Estimates, from a fitted model

For each compound: ML-estimated bulk modulus [GPa]; ML-estimated polycrystalline Young's modulus [GPa]; ML-estimated formation enthalpy per atom [eV/atom]
GdC4 | 125 170 -0.16
CrNbGeO₆ | 196 277 -2.4
Cu3O | 110 95 -0.35
Rb2MgS2 | 25.2 28.3 -1.5
SiC₁.₀₁₇B₀.₀₁₄₅Au₀.₀₀₀₄ | 213 425 -0.33
K₁₂SiNi₃I₆O₂₆ | 34.1 42.9 -1.4
Ca3Mg3Ti3Si2Sn4 | 63 95 -0.51
strontium calcium lanthanum oxide (Sr₀.₃CaLa₀.₇O₂.₈₃₃) | 103 133 -3.2
gold palladium telluride (Au₀.₁₁Pd₀.₈₉Te₂) | 62 72 -0.28
LaCrAs3 | 96 111 -0.8
CrSeCl | 22.6 46.6 -1.0
hafnium palladium oxide (HfPdO₄) | 217 237 -2.1
V2PbN | 140 130 -0.58
strontium cobalt hydride (Sr₇Co₃H₂₀) | 47.2 79 -0.55
STe₄Ge [P2/c, no. 13] | 29.7 36.7 -0.11
Ce3Sc5Ga3 | 56 72 -0.46
YSb₁₂Fe₄ | 92 137 -0.21
strontium lutetium oxide (Sr₃Lu₂O₆) | 107 145 -3.4
Ba2CaSeO6 [Fm-3m] | 125 176 -2.5
intermetallic ErZr₄ | 77 91 -0.05
intermetallic Ce₀.₂Sm₀.₈ | 34.0 48.1 -0.04
Li2CaMg2Ge2 | 46.8 81 -0.48
gadolinium silver oxide (GdAgO₂) [R3̄m, no. 166] | 109 83 -2.4
In2Rh3O2 | 157 179 -1.0